Q: What does ML-HSE06 give for La2MgNiO6 (space group R-3)?
A: The predicted band gap is 2.92 eV.

Task: estimate the ML-HSE06 result for KCeFe$_2$Si$_2$S$_8$ (space group Pnma, no. 62).
Answer: predicted band gap 2.77 eV

Q: What does ML-GW (G₀W₀@HSE06) give for ZnHf$_2$O$_5$ (space group Cmcm, no. 63)?
A: The predicted band gap is 6.70 eV.

Task: estimate the ML-HSE06 result for C$_{17}$F$_{13}$ClN$_4$O (space group P-1, no. 2).
Answer: predicted band gap 2.93 eV

Task: estimate the ML-HSE06 result for Lu2Co3Ga9 (space group Cmcm).
Answer: predicted band gap 0.00 eV

Q: What does ML-HSE06 give for N$_4$H$_6$S$_6$ (space group P-1, no. 2)?
A: The predicted band gap is 2.74 eV.

Q: What does ML-HSE06 give for RbCuHgI$_4$ (space group P222, no. 16)?
A: The predicted band gap is 2.00 eV.

Q: What does ML-HSE06 give for BaBrCl (space group C2/m, no. 12)?
A: The predicted band gap is 5.81 eV.

Q: What does ML-HSE06 give for K8HfNb7O24 (space group R3m)?
A: The predicted band gap is 0.00 eV.

Task: estimate the ML-HSE06 result for C$_9$H$_{12}$BNO$_4$ (space group P2$_1$, no. 4).
Answer: predicted band gap 4.85 eV

Task: estimate the ML-HSE06 result for C$_{24}$H$_{24}$N$_4$O$_4$Si (space group P-1, no. 2).
Answer: predicted band gap 3.33 eV

Task: estimate the ML-HSE06 result for Tl2AgCuI4 (space group I-42m).
Answer: predicted band gap 2.44 eV